Within ML-r²SCAN+rVV10, AlMnHf₂Se₅ (space group Cmc2₁) is found to have a transport spin polarisation of -30 %.